Na₂O₄U (P6₃/mmc, #194) was studied in ML-r2SCAN, where its static dielectric constant equals 10.2. NiYO4 (P2/c) was studied in ML-r²SCANh, where its static dielectric constant equals 17.4. AgCdGaS₃ (Cm, #8) was studied in ML-r2SCAN, where its static dielectric constant equals 9.4. Ag₂MgO₆Si₂ (R3̄, #148) was studied in ML-r2SCAN, where its static dielectric constant equals 8.9.